Properties predicted by machine learning for possibly hypothetical materials (not simulated directly).

| crystal | space group | case | method | result |
|---|---|---|---|---|
| (110) SAu4Ga2 surface | #65 | - | ML-r²SCAN | WF 4.8 eV |
| orthorhombic AlPdDy | - | neutral Al vacancy, Al-rich | ML-r²SCAN | formation enthalpy 2.1 eV |